Surrogate-model predictions

{"compound": "β-Co(100)/ferroelectric orthorhombic HfO2(110) junction", "method": "ML-predicted r2SCAN+rVV10", "remark": "this method failed a lab check: work of separation", "work of separation [J/m²]": 1.87}
{"compound": "K(111)/Cr2AlC(0001) junction", "method": "ML-predicted r2SCAN+rVV10", "work of separation [J/m²]": 1.11}